Values estimated by a neural network for possibly hypothetical materials

Calculations on a (010)-oriented surface of CsOH [Cmc2_1, no. 36] with ML-r²SCAN yield an ionization energy of 3.77 eV.
With ML-r²SCAN, we obtain for the (11-1) surface of PbPdF4 [P21/c] an ionization energy of 6.35 eV.
With ML-r²SCAN, we obtain for a (100)-oriented surface of BeCdSn2P4 [I-4, no. 82] an ionization energy of 5.25 eV.
Calculations on the (201) surface of Ra2ThTi2PbO10 [Pnma] with ML-r²SCAN yield an ionization energy of 5.38 eV.
With ML-r²SCAN, we obtain for a (100)-oriented surface of SrCdSe2 [Pna2_1, no. 33] an ionization energy of 5.32 eV.
With ML-r²SCAN+rVV10, we obtain for the (201) surface of ZnBeTe2 [Cm] an ionization energy of 5.48 eV.
With ML-r²SCAN, we obtain for a (010)-oriented surface of Na2ZnGeO4 [Pc, no. 7] an ionization energy of 5.60 eV.
Calculations on the (10-2) surface of Ga2TiO5 [P21/c] with ML-r²SCAN yield an ionization energy of 7.47 eV.
Calculations on a (10-1)-oriented surface of LaZr6TlN10 [C2, no. 5] with ML-r²SCAN yield an ionization energy of 4.11 eV.
Calculations on a (100)-oriented surface of Sr2Ga2Se5 [Pbca, no. 61] with ML-r²SCAN+rVV10 yield an ionization energy of 5.07 eV.
With ML-r²SCAN, we obtain for the (010) surface of CaLaZnRuO6 [Pc] an ionization energy of 5.54 eV.
With ML-r²SCAN, we obtain for a (10-10)-oriented surface of TiMo(PO4)3 [R-3, no. 148] an ionization energy of 7.68 eV.
With ML-r²SCAN, we obtain for a (010)-oriented surface of Rb2CdBr4 [Pnma, no. 62] an ionization energy of 6.75 eV.
With ML-r²SCAN+rVV10, we obtain for the (0001) surface of Sb2TeSe2 [P-3m1] an ionization energy of 5.42 eV.
Calculations on the (10-10) surface of AlAs [P63mc] with ML-r²SCAN yield an ionization energy of 5.60 eV.
Calculations on a (001)-oriented surface of MgSnAs2 [P2_1, no. 4] with ML-r²SCAN yield an ionization energy of 5.28 eV.